Output of a DFT surrogate for materials that may not exist:

Calculations on LaPdZn2 (space group R3m) with ML-DFT (r2SCAN) yield an interband ε2 (1.25 eV) of 26.0.

Calculations on TiGaP (space group P-62m, #189) with ML-DFT (r2SCAN) yield an interband ε2 (1.25 eV) of 31.0.

With ML-r2SCAN+U, we obtain for Sr2ScRhO6 (space group Fm-3m, #225) an interband ε2 (1.25 eV) of 0.405.

With ML-DFT (r2SCAN), we obtain for IrPd2Zn9 (space group P6/mmm, #191) an interband ε2 (1.25 eV) of 23.6.

Calculations on Zr3Tl2C2 (space group P-3m1, #164) with ML-DFT (r2SCAN) yield an interband ε2 (1.25 eV) of 25.6.

With ML-DFT (r2SCAN), we obtain for Zn3Ga2Ag3Sn4 (space group P2_1, #4) an interband ε2 (1.25 eV) of 60.

With ML-DFT (r2SCAN), we obtain for Cr8As4RuW3 (space group Pmmm) an interband ε2 (1.25 eV) of 37.2.

With ML-DFT (r2SCAN), we obtain for Ge5Pd3PbO2 (space group Ibam, #72) an interband ε2 (1.25 eV) of 25.2.

Calculations on Ti3Zn22AgN18 (space group P4/m, #83) with ML-DFT (r2SCAN) yield an interband ε2 (1.25 eV) of 2.26.

Calculations on CaRhGaGe2 (space group I-4m2, #119) with ML-DFT (r2SCAN) yield an interband ε2 (1.25 eV) of 20.6.

With ML-DFT (r2SCAN), we obtain for Sr2Y3Fe2As4O3 (space group R3m) an interband ε2 (1.25 eV) of 4.30.

Calculations on La4TiCo5 (space group P4/mmm) with ML-DFT (r2SCAN) yield an interband ε2 (1.25 eV) of 28.6.

Calculations on Hf2Ga2In (space group Immm, #71) with ML-DFT (r2SCAN) yield an interband ε2 (1.25 eV) of 24.5.

With ML-DFT (r2SCAN), we obtain for TmZn2 (space group Imma) an interband ε2 (1.25 eV) of 28.5.

Calculations on Rh2NiPt (space group P4/mmm, #123) with ML-DFT (r2SCAN) yield an interband ε2 (1.25 eV) of 48.7.

Calculations on Ir8MgSb2 (space group Immm) with ML-DFT (r2SCAN) yield an interband ε2 (1.25 eV) of 49.2.

Calculations on Zr3CoGa3 (space group C2/m, #12) with ML-DFT (r2SCAN) yield an interband ε2 (1.25 eV) of 28.0.

Calculations on MnSb6Sn (space group P4/mmm, #123) with ML-DFT (r2SCAN) yield an interband ε2 (1.25 eV) of 61.

With ML-DFT (r2SCAN), we obtain for Nb3CuGe3 (space group C2/m, #12) an interband ε2 (1.25 eV) of 30.1.

With ML-DFT (r2SCAN), we obtain for Pt2MoMg (space group P4/mmm) an interband ε2 (1.25 eV) of 39.3.

With ML-DFT (r2SCAN), we obtain for YZn17Si (space group P2_12_12, #18) an interband ε2 (1.25 eV) of 53.2.

Calculations on ScFe9Al2 (space group P-4m2) with ML-DFT (r2SCAN) yield an interband ε2 (1.25 eV) of 32.6.

With ML-DFT (r2SCAN), we obtain for trinickel diselenide (space group P2_1/m, #11) an interband ε2 (1.25 eV) of 27.3.

Calculations on Bi2Zn3Ga5 (space group Ibam, #72) with ML-DFT (r2SCAN) yield an interband ε2 (1.25 eV) of 61.

Calculations on Au5AsSn (space group P4/mmm) with ML-DFT (r2SCAN) yield an interband ε2 (1.25 eV) of 34.9.

Calculations on Sr6In5Al (space group Pm) with ML-DFT (r2SCAN) yield an interband ε2 (1.25 eV) of 25.2.

With ML-DFT (r2SCAN), we obtain for CaPtZn2Ge (space group Imm2, #44) an interband ε2 (1.25 eV) of 22.1.

Calculations on Rh6Ir2In (space group Immm, #71) with ML-DFT (r2SCAN) yield an interband ε2 (1.25 eV) of 64.

With ML-DFT (r2SCAN), we obtain for La3MgPt (space group C2/m, #12) an interband ε2 (1.25 eV) of 33.8.

With ML-DFT (r2SCAN), we obtain for Ag6SiSb2 (space group P-62m) an interband ε2 (1.25 eV) of 31.1.

Calculations on ScRuSi2 (space group Pnma, #62) with ML-DFT (r2SCAN) yield an interband ε2 (1.25 eV) of 19.4.

Calculations on Ir3AgV4 (space group P4/mmm) with ML-DFT (r2SCAN) yield an interband ε2 (1.25 eV) of 38.7.